ML-r2SCAN+rVV10 gives RuAl(110) on AlN(10−10) (wurtzite structure) (remark: this method failed a lab check) an ideal work of separation of 2.6 J m-2.
ML-r2SCAN+rVV10 predicts that YF₃(111) with a RuAl(110) overlayer (remark: this method failed a lab check) has an ideal work of separation of 0.7 J m-2.
ML-r2SCAN+rVV10 predicts that KBr(110) with a Pb(111) overlayer (remark: this method failed a lab check) has an ideal work of separation of 0.3 J m-2.
ML-r2SCAN+rVV10 gives MoO₃(100) with a Pb(111) overlayer (remark: this method failed a lab check) an ideal work of separation of 0.6 J m-2.
ML-r2SCAN+rVV10 predicts that PtSi(111) with a Pb(111) overlayer (remark: this method failed a lab check) has an ideal work of separation of 1.4 J m-2.
ML-r2SCAN+rVV10 gives Fe(110) on Nb2C(01−11) (anti-CdI2 structure) (remark: this method failed a lab check) an ideal work of separation of 4.1 J m-2.
ML-r2SCAN+rVV10 gives C54-structured TiSi₂(010) with a V(110) overlayer (remark: this method failed a lab check) an ideal work of separation of 4.5 J m-2.
ML-r2SCAN+rVV10 gives ScPO₄(100) with a Ta(110) overlayer (remark: this method failed a lab check) an ideal work of separation of 1.2 J m-2.
ML-r2SCAN+rVV10 predicts that MgO(001) with a Pb(001) overlayer (remark: this method failed a lab check) has an ideal work of separation of 0.4 J m-2.
ML-r2SCAN+rVV10 gives polar orthorhombic hafnia-structured ZrO₂(100) with a Pt₃Sn(111) overlayer (remark: this method failed a lab check) an ideal work of separation of 1.0 J m-2.
ML-r2SCAN+rVV10 gives V-terminated SrVO₃(001) with an Os(0001) overlayer (remark: this method failed a lab check) an ideal work of separation of 2.3 J m-2.
ML-r2SCAN+rVV10 predicts that Ti₂N(110) with an Os(0001) overlayer (remark: this method failed a lab check) has an ideal work of separation of 4.2 J m-2.
ML-r2SCAN+rVV10 predicts that Co(0001) on CoSi2(111) (fluorite structure) (remark: this method failed a lab check) has an ideal work of separation of 3.9 J m-2.
ML-r2SCAN+rVV10 gives Al(001) on CeO2(111) (fluorite structure) (remark: this method failed a lab check) an ideal work of separation of 1.8 J m-2.
ML-r2SCAN+rVV10 predicts that MoC(10−10) with an Al(001) overlayer (remark: this method failed a lab check) has an ideal work of separation of 3.7 J m-2.
ML-r2SCAN+rVV10 predicts that TaSi₂(11−21) with a Ni(111) overlayer (remark: this method failed a lab check) has an ideal work of separation of 4.4 J m-2.
ML-r2SCAN+rVV10 predicts that K(110) on LiF(001) (rock salt structure) (remark: this method failed a lab check) has an ideal work of separation of 0.2 J m-2.
ML-r2SCAN+rVV10 predicts that N-terminated Ta₂N(11−21) with a Ni(111) overlayer (remark: this method failed a lab check) has an ideal work of separation of 3.1 J m-2.
ML-r2SCAN+rVV10 gives Sb(0001) on TaC(110) (rock salt structure) (remark: this method failed a lab check) an ideal work of separation of 1.7 J m-2.
ML-r2SCAN+rVV10 gives RuAl(110) on CaF2(110) (fluorite structure) (remark: this method failed a lab check) an ideal work of separation of 0.6 J m-2.
ML-r2SCAN+rVV10 predicts that Ru(0001) on Mo2C(101) (ζ-Fe2N structure) (remark: this method failed a lab check) has an ideal work of separation of 4.5 J m-2.
ML-r2SCAN+rVV10 predicts that Al-terminated LiAlO₂(101) with a Cu₃Au(111) overlayer (remark: this method failed a lab check) has an ideal work of separation of 1.2 J m-2.
ML-r2SCAN+rVV10 predicts that ZrN(001) with a Rh(001) overlayer (remark: this method failed a lab check) has an ideal work of separation of 4.0 J m-2.
ML-r2SCAN+rVV10 gives Sr-terminated SrMoO₃(001) with a Sr(001) overlayer (remark: this method failed a lab check) an ideal work of separation of 1.0 J m-2.
ML-r2SCAN+rVV10 gives CoAl(110) on MoN(0001) (δ-MoN structure) (remark: this method failed a lab check) an ideal work of separation of 3.4 J m-2.
ML-r2SCAN+rVV10 predicts that SrHfO₃(001) with an Au(001) overlayer (remark: this method failed a lab check) has an ideal work of separation of 1.0 J m-2.
ML-r2SCAN+rVV10 gives NiAl(110) on IrO2(101) (rutile structure) (remark: this method failed a lab check) an ideal work of separation of 3.1 J m-2.
ML-r2SCAN+rVV10 gives Mo-terminated Mo₃Si(110) with a Cd(0001) overlayer (remark: this method failed a lab check) an ideal work of separation of 2.6 J m-2.
ML-r2SCAN+rVV10 predicts that Mo-terminated MoB₂(0001) with an Os(0001) overlayer (remark: this method failed a lab check) has an ideal work of separation of 6.0 J m-2.
ML-r2SCAN+rVV10 gives KBr(001) with an Ir(001) overlayer (remark: this method failed a lab check) an ideal work of separation of 0.6 J m-2.
ML-r2SCAN+rVV10 gives NiAl(110) on Y2Si2O7(110) (thortveitite structure) (remark: this method failed a lab check) an ideal work of separation of 1.0 J m-2.
ML-r2SCAN+rVV10 predicts that Ta-terminated ε-TaN-structured TaN(0001) with an AgMg(110) overlayer (remark: this method failed a lab check) has an ideal work of separation of 3.5 J m-2.